Values estimated by a neural network for known or invented materials (not first-principles results)

Calculations on Si<sub>Ga</sub> in copper cadmium gallium sulfide (CuCdGaS<sub>3</sub>) [Cm] with ML-HSE06 (remark: further charges may be stable) yield an ε(+1/0) − E<sub>v</sub> of 1.41 eV.

Calculations on Li<sub>2</sub>SF<sub>6</sub> [P4<sub>2</sub>/mnm] with ML-HSE06 yield an ε<sub>∞</sub> of 2.28.

With ML-r2SCAN+rVV10, we obtain for a Nb<sub>3</sub>Te(110) (Pm-3n)/LiBr(100) (Fm-3m) junction (remark: this method failed a lab check) a work of interfacial separation of 0.85 J/m2.

Calculations on the (100) surface of In2O3 [Pbcn] with ML-r²SCAN yield an ionisation energy of 6.04 eV.

Calculations on scandium aluminum cobalt oxide (Sc<sub>5</sub>Al<sub>3</sub>Co<sub>2</sub>O<sub>15</sub>) [I-43m] with ML-r²SCAN yield an average linear thermal expansion coefficient at room temperature of 7.0 10⁻⁶/K.

With ML-r2SCAN+rVV10, we obtain for Bi2S3 [R-3m] an average linear thermal expansion coefficient at room temperature of 14.3 10⁻⁶/K.

With ML-r²SCAN, we obtain for CsMgP [P63mc] a predicted band gap of 1.50 eV.

With ML-r²SCAN, we obtain for the (100) surface of Ra3GaP2N [Pnma] an ionisation energy of 2.21 eV.

With ML-r²SCAN, we obtain for SrCa<sub>2</sub>Ti<sub>6</sub>Ga<sub>4</sub>Co<sub>5</sub> [R3] a predicted band gap of 0.00 eV.

With an ML model of the study of adsorption in HSE06 (starting from r2SCAN's structures), we obtain for the (10-11) surface of Ca<sub>2</sub>PdAu<sub>6</sub> intermetallic [P-3m1] a HSE06 adsorption energy of CO of -0.88 eV.

With an ML model of a dielectric-dependent hybrid + spin-orbit coupling, we obtain for a β-(Al<sub>0.75</sub>In<sub>0.25</sub>)<sub>2</sub>O<sub>3</sub>/β-AlIn<sub>0.25</sub>Ga<sub>0.75</sub>O<sub>3</sub> heterostructure grown on β-Ga<sub>2</sub>O<sub>3</sub>(001) (remark: this method failed a lab check) a VBO (β-Al<sub>1.5</sub>In<sub>0.5</sub>O<sub>3</sub> relative to β-AlIn<sub>0.25</sub>Ga<sub>0.75</sub>O<sub>3</sub>) of -0.13 eV.

With ML-r²SCAN, we obtain for a crystalline NbW/amorphous ZrO<sub>2</sub> stack, with 7 O/nm² at the interface (remark: a learned potential made the glass; this method failed a lab check) a Φ<sub>m</sub>,eff of 4.12 eV.

With ML-r²SCAN, we obtain for the HfGe<sub>2</sub>/Ga<sub>2</sub>AsP(110) interface an interface energy of 0.62 J/m2.

With ML-HSE06 + spin-orbit coupling, we obtain for an InGaAs (68.75% In)/AlGaP (75% Al) heterostructure grown on In<sub>0.25</sub>Al<sub>0.75</sub>As(001) (remark: this method failed a lab check) a VBO (In<sub>0.6875</sub>Ga<sub>0.3125</sub>As relative to Al<sub>0.75</sub>Ga<sub>0.25</sub>P) of 0.73 eV.

With ML-r²SCAN, we obtain for iron zinc nitride (Fe<sub>6</sub>Zn<sub>2</sub>N) [P4/mmm] an unscreened plasma frequency of 3.34 eV.

Calculations on the (101) Ho<sub>2</sub>C<sub>2</sub>Se surface [C2/c] with ML-r²SCAN yield a work function of 2.88 eV.